At the ML-r²SCAN with HSE06's shift level, amorphous Si-B-Na-O (cation ratio Si:B:Na = 63:20:17) (remark: a learned potential made the glass; this method failed a lab check) shows a refractive index at 633 nm of 1.47. At the ML-r²SCAN level, Cu2Co2Al (R-3m, no. 166) shows a states at the Fermi level of 0.42 per eV per atom. At the ML-r²SCAN level, LaCu2 (P6/mmm, no. 191) shows an interband ε2 (1.5 eV) of 22. At the ML-r²SCAN level, LaCo4Te2 (P42/mnm) shows a lowest plasmon of 16 eV. At the ML-r²SCAN level, a neutral F vacancy defect in SrSbF5 (Pbcm, no. 57) (F-rich) shows a change of net moment of 1.0 μB. According to ML-r²SCAN with HSE06 band edges, ZrPt3 on GaAs(110) (remark: this method failed a lab check) has a hole barrier of 0.7 eV. According to ML-r²SCAN, BaPO2(SeO3)F (Pbca, no. 61) has a distance to the next conduction band of 0.0 eV. At the ML-r²SCAN level, Cd2Pd5Bi (I4/mmm) shows a reflectance (450 nm) of 56 %. At the ML-r²SCAN level, Y6FeOs5 (Immm, no. 71) shows a density of 11 g/cm³. At the ML-r²SCAN level, Zr2AuAl (P4/mmm, no. 123) shows an elastic constant (C11) of 155 GPa. According to ML-r²SCAN, Sc2NiPdSb2 (Pm, no. 6) (at 300 K) has a median lifetime (heat carriers) of 19 ps. According to ML-r²SCAN, YSi2 (Pnma) has a least unscreened plasma energy over polarisations of 3.2 eV.